Machine-learning estimates (not first-principles results):

At the ML-r²SCAN+rVV10 level, ML SnSe2 on a NiTe2 electrode shows a work per unit area to rigidly separate the interface of 0.32 J/m^2. According to ML-r2SCAN, FeBe2Al4 (Cmmm) has a shear modulus G of 85 GPa. At the ML-r²SCAN+rVV10 level, orthorhombic BiNbO4(010) deposited on CrB-type TaB(111) (remark: this method failed a lab check) shows a work of interfacial separation of 1.68 J/m^2. At the ML-r²SCAN+rVV10 level, P63/mmc Ti2AlN(0001) on C2/c BeP2(110) (remark: this method failed a lab check) shows a work of interfacial separation of 3.54 J/m^2. At the ML-r²SCAN+rVV10 level, amorphous Si–N (43 at.% Si and 57 at.% N, ρ = 2.172 g/cm³) (remark: a learned potential made the glass) shows a formation energy of -0.87 eV atom⁻¹. According to ML-r2SCAN, a VIr/Ge(110) stack has an interface energy of 0.94 J/m^2. According to ML-r2SCAN, ScSb5O14 (P21) (300 K) has a lattice thermal conductivity without isotope scattering of 13.6 W m⁻¹ K⁻¹. According to ML-r²SCAN+rVV10, averaged at 300 K, YNbO3 (C2/m) has an average hole effective mass of 1.57 m_0. At the ML-HSE06 with spin–orbit coupling level, the interface of InAlAs (50% In) with GaAsP (6.25% P) on AlAs0.8125P0.1875(001) (remark: this method failed a lab check) shows a conduction band discontinuity ΔEc (positive if higher in GaAs0.9375P0.0625) of -0.05 eV. At the ML-r2SCAN level, amorphous La0.63Al0.28Si0.09O1.545 (remark: a learned potential made the glass) shows a formation energy of -3.45 eV atom⁻¹. According to ML-r²SCAN with hybrid band edges, a-Ga0.6Zr0.4O1.7 deposited on 4H-SiC (remark: a learned potential made the glass; this method failed a lab check) has a conduction-band offset ΔEc (Ga0.6Zr0.4O1.7 relative to 4H-SiC) of -0.05 eV. At the ML model of the study of a defect (r²SCAN, against HSE06's band edges, with one trapped carrier's self-interaction removed) level, a niobium-on-titanium substitution in CaPbTi2O6 (Pmn21) (remark: further charges may be stable) shows a defect formation energy at mid-gap under the most favorable growth conditions of 0.10 eV. At the ML-r2SCAN level, Y3Ga5O12 (Pmn21) shows a static dielectric constant of 13.2. At the ML-r2SCAN level, BaCu2As2 (I4/mmm) shows an estimated energy gap of 0.00 eV. At the ML-r2SCAN level, a dilute Mn solute in Mg (Fm-3m) shows a solution enthalpy referenced to the pure solute element of 0.38 eV. According to ML-HSE06+D3, K2CdPb (Cmcm) has a formation energy from the elements of -0.21 eV atom⁻¹. According to ML-HSE06, Ca3Al4VMo4O16 (P-1) has an estimated energy gap of 2.20 eV. At the ML-r²SCAN with HSE06's shift level, amorphous Ti0.92Si0.08O2 (remark: a learned potential made the glass; this method failed a lab check) shows an estimated Tauc-plot optical bandgap of 4.04 eV. At the ML-r2SCAN level, a neutral oxygen vacancy defect in Zn2Si3O8 (P4332) (O-rich limit) shows an energy of formation of 5.49 eV. According to ML-r2SCAN, La2CoScO6 (P21/c) has a direction-averaged coefficient of linear thermal expansion (CLTE) at 300 K of 7.7 10⁻⁶/K. At the ML-r2SCAN level, an YIr/In2AsP(001) stack shows an interface energy of -0.48 J/m^2. At the ML-r2SCAN level, Ta8ZnNi2SnPt8 (C2/m) shows a bulk modulus K of 232 GPa. According to ML-r2SCAN, Ti3NbAs2 (Pmm2) has an ωp of 2.93 eV. At the ML model of a dielectric-dependent hybrid with spin–orbit coupling level, K0.5Ag0.5Ta0.75Nb0.25O3/AgNb0.25Sb0.75O3 on SrHf0.25Ti0.75O3(001) (remark: this method failed a lab check) shows a valence band discontinuity ΔEv (positive if higher in K0.5Ag0.5Ta0.75Nb0.25O3) of -0.28 eV. According to ML-r²SCAN+rVV10, NbC6O2Cl4 (P21/c) (300 K) has a lattice thermal conductivity without isotope scattering of 1.48 W m⁻¹ K⁻¹. At the ML-HSE06 level, a (10-11)-oriented surface of Ba3Ge6O9N4 (P3) (from the bulk band edges) shows an ionization potential of 6.84 eV. At the ML-r2SCAN level, a (112)-oriented surface of AgScF4 (I41/amd) shows an ionization potential of 6.67 eV. According to ML-r²SCAN+rVV10, amorphous hafnium tantalum oxynitride (Ta/(Hf+Ta) = 0.12, N/(N+O) = 0.35) (remark: a learned potential made the glass) has a formation energy of -2.92 eV atom⁻¹. According to ML-r2SCAN, amorphous Ta0.6W0.19Al0.11La0.1O2.385 (remark: a learned potential made the glass) has a static dielectric constant of 15.2. At the ML-r²SCAN+rVV10 with HSE06 band edges level, wolframite-type InNbO4(010) with a monoclinic CuAl(11-2) overlayer (remark: this method failed a lab check) shows a Schottky barrier to the conduction band of 0.73 eV. According to ML-RPBE, a (110)-oriented surface of V3Sn (Pm-3n) has an E_ads(O) from RPBE of -2.54 eV. According to ML-r2SCAN, La2WO6 (Pm) has a hole mass of 5.8 m_0.